Machine-learning estimates, not calculations

A single Si atom replacing O adjacent to a vacant Hf site in monoclinic HfO2 was studied in estimated HSE06, where its binding energy at E_F = mid-gap equals 6.22 eV.

Within estimated HSE06, a Ba_Cd substitution next to Si on the Cd site in zinc-blende CdTe is found to have an association energy for Ba_Cd(0) + Si_Cd(0) → Ba_Cd–Si_Cd(0) of 0.36 eV.